Machine-learning estimates, not calculations

compound & functional & work of separation (WoS) [J/m²] \\
\hline
NdCd(111) covered by ZrIr$_3$(111) & ML-r²SCAN+rVV10 & 3.72 \\